| Compound | Symmetry | Case | Theory | Remark | (0/-1) acceptor level above the valence band [eV] |
|---|---|---|---|---|---|
| chalcopyrite GaAlP₂ | - | Hf atom occupying a Ga lattice site | ML-r²SCAN with HSE06 band edges | further charges may be stable | 2.31 |
| AgMgVO₄ | Pnma | N atom occupying an O lattice site | ML-r²SCAN with HSE06 band edges | further charges may be stable | 1.32 |